1. Ga$_{0.46}$Si$_{0.38}$W$_{0.16}$O$_{1.93}$ glass: ML-r2SCAN (remark: a learned potential made the glass) ε(0) 6.71
2. Si$_{0.82}$Sr$_{0.18}$O$_{1.82}$ glass: ML-r2SCAN (remark: a learned potential made the glass) ε(0) 5.68
3. H$_{28}$Ti$_{72}$ glass (1.881 g/cm3): ML-r2SCAN (remark: a learned potential made the glass) ε(0) 15.0
4. Hf$_{0.61}$Zr$_{0.32}$Si$_{0.07}$O$_{2}$ glass: ML-r2SCAN (remark: a learned potential made the glass) ε(0) 19.4
5. Zr$_{0.68}$Sc$_{0.32}$O$_{1.84}$ glass: ML-r2SCAN (remark: a learned potential made the glass) ε(0) 23.2
6. Ga$_{0.39}$Al$_{0.3}$Ta$_{0.24}$In$_{0.07}$O$_{1.74}$ glass: ML-r2SCAN (remark: a learned potential made the glass) ε(0) 12.0
7. Zr$_{0.45}$Sc$_{0.24}$Ta$_{0.17}$Hf$_{0.14}$O$_{1.965}$ glass: ML-r2SCAN (remark: a learned potential made the glass) ε(0) 22.0
8. Bi$_{0.88}$P$_{0.12}$O$_{x}$N$_{y}$ glass (N/(N+O) = 0.41): ML-r2SCAN (remark: a learned potential made the glass) ε(0) 27.5
9. Si$_{0.71}$Ti$_{0.14}$P$_{0.15}$O$_{2.075}$ glass: ML-r2SCAN (remark: a learned potential made the glass) ε(0) 4.78
10. In$_{0.34}$Ga$_{0.26}$Sn$_{0.24}$Zn$_{0.16}$O$_{1.54}$ glass: ML-r2SCAN (remark: a learned potential made the glass) ε(0) 14.5
11. Nb$_{0.55}$Ti$_{0.45}$O$_{2.275}$ glass: ML-r2SCAN (remark: a learned potential made the glass) ε(0) 27.7
12. MgO$_{x}$N$_{y}$ glass (N/(N+O) = 0.82): ML-r2SCAN (remark: a learned potential made the glass) ε(0) 11.7
13. Sr$_{0.43}$Hf$_{0.34}$Li$_{0.12}$Zr$_{0.11}$O$_{1.39}$ glass: ML-r2SCAN (remark: a learned potential made the glass) ε(0) 15.2
14. amorphous Ge48As29S23: ML-r2SCAN (remark: a learned potential made the glass) ε(0) 20.5
15. Zr$_{0.53}$Ta$_{0.41}$Bi$_{0.06}$O$_{2.175}$ glass: ML-r2SCAN (remark: a learned potential made the glass) ε(0) 22.0
16. Sn$_{0.67}$Sc$_{0.24}$Zn$_{0.06}$In$_{0.03}$O$_{1.805}$ glass: ML-r2SCAN (remark: a learned potential made the glass) ε(0) 15.5
17. C$_{0.38}$N$_{0.36}$Si$_{0.26}$ glass (2.800 g/cm3): ML-r2SCAN (remark: a learned potential made the glass) ε(0) 10.4
18. Zr$_{0.73}$Nb$_{0.27}$O$_{2.135}$ glass: ML-r2SCAN (remark: a learned potential made the glass) ε(0) 24.1
19. In$_{0.33}$Sn$_{0.23}$Ga$_{0.22}$Zn$_{0.22}$O$_{1.505}$ glass: ML-r2SCAN (remark: a learned potential made the glass) ε(0) 14.6
20. Si$_{0.56}$Sr$_{0.24}$B$_{0.2}$O$_{1.66}$ glass: ML-r2SCAN (remark: a learned potential made the glass) ε(0) 6.27
21. amorphous Ta55Ni45 oxide: ML-r2SCAN (remark: a learned potential made the glass) ε(0) 16.7
22. amorphous Si37Zr33Ta22N8 oxynitride with 41% N: ML-r2SCAN (remark: a learned potential made the glass) ε(0) 16.9
23. In$_{0.64}$Zn$_{0.28}$Ga$_{0.08}$O$_{1.36}$ glass: ML-r2SCAN (remark: a learned potential made the glass) ε(0) 15.1
24. amorphous Zr81Au19 oxide: ML-r2SCAN (remark: a learned potential made the glass) ε(0) 23.2